Estimated by a model fitted to DFT

alpha-Al2O3 (R-3c), C on Al's site next to Te on O's site by ML-predicted HSE06 (remark: shallow levels aren't counted) => transition level ε(+/3+) measured from the VBM 1.55 eV
wurtzite BeO (P63mc), Cl on O's site next to Zn on Be's site by surrogate HSE06 (remark: shallow levels aren't counted) => transition level ε(+/2+) measured from the VBM 0.63 eV
monoclinic ZrO2 (P21/c), La on Zr's site next to Sn on Zr's site by estimated HSE06 (remark: shallow levels aren't counted) => transition level ε(−/0) measured from the VBM 0.93 eV
cubic O3Y2, Zn-on-Y substitution next to a N interstitial (Zn(Y)–N(i)) by surrogate HSE06 (remark: shallow levels aren't counted) => transition level ε(4−/3−) measured from the VBM 4.77 eV
HfO2 (Pca21), Na-on-Hf substitution next to interstitial O (Na(Hf)–O(i)) by ML-estimated HSE06 (remark: shallow levels aren't counted) => transition level ε(0/+) measured from the VBM 1.15 eV
diamond cubic Si, substitutional P atom next to a substitutional Pd atom (P(Si)–Pd(Si)) by surrogate HSE06 (remark: shallow levels aren't counted) => transition level ε(0/+) measured from the VBM 0.55 eV
h-BN (P63/mmc), Ta-on-B substitution next to a K interstitial (Ta(B)–K(i)) by estimated HSE06 (remark: shallow levels aren't counted) => transition level ε(−/0) measured from the VBM 3.79 eV
wurtzite GaN (P63mc), vacancy of Ga next to interstitial Li by estimated HSE06 (remark: shallow levels aren't counted) => transition level ε(0/+) measured from the VBM 0.67 eV
tungstenite (S2W) (P63/mmc), Ge-on-W substitution next to a F interstitial (Ge(W)–F(i)) by ML-estimated HSE06 (remark: shallow levels aren't counted) => transition level ε(2−/−) measured from the VBM 0.81 eV
HfO4Zr (Pc), antisite Hf on the O sublattice next to a Sr-on-Hf substitution (Hf(O)–Sr(Hf)), ordered alloy phase by ML-HSE06 (remark: shallow levels aren't counted) => transition level ε(−/0) measured from the VBM 4.1 eV
beta-Ga2O3 (C2/m), Te-on-O substitution next to a Ti-on-Ga substitution (Te(O)–Ti(Ga)) by ML-estimated HSE06 (remark: shallow levels aren't counted) => transition level ε(+/3+) measured from the VBM 1.3 eV
α-quartz O2Si, vacant O site next to a Cu interstitial (Vac(O)–Cu(i)) by ML-estimated HSE06 (remark: shallow levels aren't counted) => transition level ε(−/0) measured from the VBM 6.13 eV